Estimated by a model fitted to DFT

{"compound": "BN", "space_group": "F-43m", "system": "nearest-neighbour configuration of the Ti_B substitutional defect and an empty B lattice site", "method": "estimated HSE06", "binding energy evaluated at mid-gap [eV]": 3.06}
{"compound": "α-Al2O3", "system": "Cu_Al substitutional defect directly beside the V_Al defect", "method": "ML-predicted HSE06", "reaction energy gain for Cu_Al(0) + v_Al(+2) → Cu_Al–v_Al(+2) [eV]": 0.48}
{"compound": "4H-SiC", "system": "single Zr atom replacing Si and F at an interstitial site side by side", "method": "ML-estimated HSE06", "binding energy of the pair in charge state +1 [eV]": 1.11}
{"compound": "β-Si3N4", "system": "single Al atom replacing Si as a nearest neighbour of a single Ag atom replacing Si", "method": "ML-predicted HSE06", "fixed-charge binding energy for Ag_Si(-2) + Al_Si(-1) → Ag_Si–Al_Si(-3) [eV]": -0.82}
{"compound": "monoclinic HfO2", "system": "complex of a vacancy on the O sublattice and an interstitial Be atom at nearest-neighbour separation", "method": "ML-HSE06", "remark": "shallow levels aren't counted", "location of ε(+4/+2) above the valence band edge [eV]": 2.76}
{"compound": "wurtzite AlN", "system": "Re on Al's site next to Sb on Al's site", "method": "ML-HSE06", "remark": "shallow levels aren't counted", "(+2/+1) level measured from the valence band maximum [eV]": 3.15}
{"compound": "BAs", "system": "vacancy-assisted Ge on B sites (with V_B) [-1], zinc-blende", "method": "ML-r2SCAN", "migration barrier [eV]": 3.65}
{"compound": "bulk 2H-WSe2", "system": "Zn_W substitutional defect directly beside an extra H atom between lattice sites", "method": "ML-estimated HSE06", "reaction energy gain for Zn_W(-2) + H_i(+1) → Zn_W–H_i(-1) [eV]": 1.24}
{"compound": "Hf0.5Zr0.5O2 in hafnia's polar orthorhombic form, with Hf and Zr in alternate (001) planes", "system": "Sr occupying one Hf site with Ti at a site normally held by Hf as its nearest neighbour", "method": "ML-HSE06", "energy lowering upon pairing, Sr_Hf(-2) + Ti_Hf(-1) → Sr_Hf–Ti_Hf(-3) [eV]": -0.16}
{"compound": "wurtzite GaN", "space_group": "P63mc", "system": "complex of one Ge atom in place of a host Ga atom and an extra Cu atom between lattice sites at nearest-neighbour separation", "method": "ML-estimated HSE06", "neutral-state association energy [eV]": 0.88}
{"compound": "quartz-type GeO2", "system": "nearest-neighbour pair of Te substituting for O and a single S atom replacing O", "method": "surrogate HSE06", "binding energy for S_O(+2) + Te_O(+1) → S_O–Te_O(+3) [eV]": 0.63}
{"compound": "ZrO2", "space_group": "P42/nmc", "system": "interstitial Zn diffusion, tetragonal, charge +2", "method": "ML-r2SCAN", "activation energy for migration [eV]": 1.71}
{"compound": "α-quartz SiO2", "system": "+3 state of interstitial Ga", "method": "ML-predicted r2SCAN", "diffusion barrier [eV]": 0.19}
{"compound": "InGaZnO4", "space_group": "P2/m", "system": "Ta_Zn substitutional defect as a nearest neighbour of the O_i defect, an ordered alloy", "method": "surrogate HSE06", "remark": "shallow levels aren't counted", "transition level above valence band (+1/0) [eV]": 2.95}
{"compound": "MgO", "space_group": "Fm-3m", "system": "complex of a vacant O site and P substituting for Mg at nearest-neighbour separation", "method": "ML-HSE06", "remark": "shallow levels aren't counted", "position of the -1/-2 level above the VBM [eV]": 6.34}
{"compound": "Si2N2O", "space_group": "Cmc21", "system": "first-neighbour pair formed by Te on the O sublattice and the N vacancy", "method": "surrogate HSE06", "remark": "shallow levels aren't counted", "ε(-2/-3) referenced to the valence band edge [eV]": 6.59}